# A fitted model's guesses for materials that may not exist

[ML-r²SCAN+rVV10] CuIn4S3 (space group #59): resistivity–mean free path product along the best axis = 25 ×10⁻¹⁶ Ω m²
[ML-DFT-r2SCAN] Ca2Eu3Mg25As20 (space group #164): resistivity–mean free path product along the best axis = 491 ×10⁻¹⁶ Ω m²